Hi all, just a reminder that the ML-estimated volume per atom of Ge₆Mn₁₀Si₄Sm₂Ta is 15.49 Å³ per atom.
ML-estimated atomic volume Ω (LiAuCl₆O₁₉): 14.72 Å³ per atom
Furthermore, trigonal Rb₂CeCl₆ (P3̄m1) exhibits an ML-estimated volume per atom of 30.7 Å³.
Students should remember that H₅C₄SFN₂ has an ML-estimated volume per atom of 11.65 Å³.
Sr₂V₆O₁₇ has an ML-estimated atomic volume of 13.02 Å³.
Product: Y2Zn3Si3O12
ML-estimated atomic volume: 11.86 Å³
potassium tetratitanate is associated with an ML-estimated volume per atom of 13.10 Å³.
Here we consider SrP4Au2, which has an ML-estimated volume per atom of 20.5 Å³.
Per our discussion, AlVH₄O₆ has an ML-estimated volume per atom of 9.6 Å³.
This thesis concerns Y₄Mn₂ZnGe₄, which has an ML-estimated volume per atom of 20 Å³.
cubic Li₂CuGe (F4̄3m) has an ML-estimated volume per atom V₀ of 13.37 Å³ per atom.
Near room temperature, the ML-estimated volume per atom V₀ of CaYZr₄N₇ is 13.1 Å³.
Assume the ML-estimated average atomic volume of Ca₀.₈Cu₁.₂N is 14.56 Å³.